Estimates, from a fitted model

Columns: ML-estimated energy gap [eV]; ML-estimated Debye temperature Θ_D [K]; ML-estimated dielectric constant; ML-estimated highest optical mode frequency [cm⁻¹]
Rb₀.₉₈Tl₀.₀₂TmZnSe₃ is 2.5 190 11.4 232
BaIn₂ZnO₅ (barium indium zinc oxide) is 2.9 354 15.2 674
Cs₂Cd₃Ge₂S₈ is 3.1 192 8.9 428
K₂PdBr₄O₈ is 2.0 187 6.4 750
AgMgS2 is 2.3 259 11.4 353
GeBiO₃ is 2.7 298 20.7 810
Pr0.75Gd0.25V2BiO8 is 2.6 332 21.3 896
Tl₈V₄Bi₂S₂₅ (thallium vanadium bismuth sulfide) is 1.3 167 17.8 515
Ba3Nd3(Pb3O7)2 is 2.7 249 38.5 545
ZnBiSeO is 1.1 213 70 456
S₀.₉₄Mo₀.₀₆CaO₄ is 4.9 431 6.9 1198
Ag₂CdS₂ (silver cadmium sulfide) is 1.5 189 16.5 282
Ca₀.₉₇Eu₀.₀₃SnO₃ (calcium europium tin oxide) is 4.5 549 16.2 725
Pb₀.₈Ba₀.₂O (lead barium oxide) is 2.6 172 18.7 507
BaIF9 is 4.7 199 5.2 711
Na₂Hg(GeS₃)₂ is 2.7 203 10.2 448